ML estimates for real and hypothetical materials.

We ran ML-r2SCAN+rVV10 with HSE06 band edges on Ni at the Sn position (Ni_Sn) in SrZnSnSe4 (Fdd2) (remark: further charges may be stable) and found that its trap level Et − Ev (+/0) is 0.37 eV.